Estimates from a network trained on simulations for real and hypothetical materials (not first-principles results)

Within ML-r²SCAN+rVV10, amorphous P78Ga22 oxide (remark: a learned potential made the glass) is found to have a Young's modulus of 54 GPa.

amorphous Ni<sub>0.56</sub>Co<sub>0.23</sub>B<sub>0.16</sub>C<sub>0.05</sub> alloy was studied in ML-r2SCAN meta-GGA (remark: a learned potential made the glass; the modulus is about 15% above a fully relaxed glass's), where its Young's modulus equals 142 GPa.

a-Al<sub>0.61</sub>Mg<sub>0.19</sub>Si<sub>0.14</sub>B<sub>0.06</sub>O<sub>1.475</sub> was studied in ML-r²SCAN+rVV10 (remark: a learned potential made the glass), where its formation energy equals -3.1 eV/atom.

Within ML-r2SCAN meta-GGA, a dilute Zr dopant in Hf [No. 194] is found to have a heat of solution from its element of 0.1 eV.